# Learned estimates of DFT results for possibly hypothetical materials (not calculations)

Calculations on MgCdZnAsP (P3m1) with ML-r2SCAN+rVV10 yield a bulk modulus of 68 GPa.